Estimated by a model fitted to DFT

crystal & method & remark & W_sep [J/m2] \\
\hline
Ta2Si (112)–Ir (001) interface & ML-estimated r2SCAN+rVV10 & this method has passed no lab check, and failed one on pairs that react & 5.62 \\
Cu2O (111)–Zr (0001) interface & ML-estimated r2SCAN+rVV10 & this method failed a lab check: a work of adhesion's change between two substrates & 4.49 \\